A fitted model's guesses for real and hypothetical materials (not calculations)

Mg$_4$Nb$_2$Cr$_3$N$_{12}$ (#194)
functional: ML-DFT-HSE06
electronic contribution to the polarizability: 38.1 Å³ per formula unit

La3Ta2SbO12 (P-62m)
functional: ML-DFT-HSE06
electronic contribution to the polarizability: 31.3 Å³ per formula unit